In the case of Sc1.969P0.0168As0.0019S3, the room-temperature ML-estimated thermal conductivity κ is 3.61 W/(m K).
In the case of Eu4Sb3O8F, the room-temperature ML-estimated band gap is 1.6 electronvolts.
In the case of YAg0.96S0.04, the room-temperature ML-estimated elastic stiffness c_11 is 101 GPa.
In the case of RbPb0.22Sn0.78I3, the room-temperature ML-estimated band gap is 1.8 electronvolts.
In the case of Hf0.06Zr0.94S0.94, the room-temperature ML-estimated stiffness coefficient C12 is 90 gigapascals.
In the case of In5O4(SeO3)2Br3, the room-temperature ML-estimated band gap is 3.6 electronvolts.
In the case of La3Fe2 (R-3), the room-temperature ML-estimated polycrystalline shear modulus is 12.1 GPa.
In the case of KNaZnAs2O7, the room-temperature ML-estimated volume per atom is 14.46 Å³.
In the case of K5AgW9O30, the room-temperature ML-estimated volume per atom is 14.54 Å³.
In the case of Ir2S, the room-temperature ML-estimated bulk modulus K is 172 gigapascals.
In the case of Hf1.4Ti0.6O4 (space group No. 60), the room-temperature ML-estimated band gap is 3.6 electronvolts.
In the case of CaPbO3, the room-temperature ML-estimated bulk modulus K is 135 gigapascals.